Output of a DFT surrogate for materials that may not exist

formula	symmetry	case	functional	remark	result
LaAg3Sb2F12	Cm	-	ML-HSE06	-	ε_inf 2.70
non-crystalline Al2O3-HfO2-SiO2 (39.9 mol% Al2O3 and 14 mol% SiO2, balance HfO2)	-	-	ML-r²SCAN	a learned potential made the glass	static dielectric constant 11.3
KTaO3–Sr0.5Ba0.5TiO3 heterointerface, coherently strained to (001)-oriented SrTiO3	-	-	an ML model of a dielectric-dependent hybrid+SOC	this method failed a lab check	conduction band offset ΔE_c (positive if lower in KTaO3) -0.03 eV
SmCu2O4	C2/c	-	ML-PBEsol+U	-	ε_inf 8.8
LaMoSbO6	P-1	N_{O} center	ML-HSE06	further charges may be stable	(0/-) charge transition level above the VBM 1.30 eV
K(110)/corundum-type Al2O3(01−12)	-	-	ML-r2SCAN+rVV10 with HSE06 band edges	-	E_c − E_F at the interface 2.75 eV
IrGaGe	F-43m	-	ML-r²SCAN	-	shear modulus G 21.2 GPa
Hf3SiGe4Te	I-4m2	(001) surface plane	ML-r2SCAN+rVV10	-	work function φ 4.86 eV
Ba2TiNi9	P4/mmm	-	ML-r²SCAN	-	compression modulus 83 GPa
tetragonal SrRuO3	I4/mcm	(101) surface plane	an ML model of the study of adsorption in HSE06 (starting from r2SCAN's structures)	-	F adsorption energy (HSE06) -0.85 eV
C-type Lu2O3(110)/triclinic In4Sn3O12(001) heterointerface	-	-	ML-r2SCAN+rVV10 with HSE06 band edges	-	valence band offset ΔE_v (positive if lower in In4Sn3O12) 0.70 eV
face-centered cubic Ag(111)/tetragonal Ba2ZrO4(001) interface	-	-	ML-r2SCAN+rVV10	this method failed a lab check	work per unit area to separate the interface into two free surfaces 0.69 J m⁻²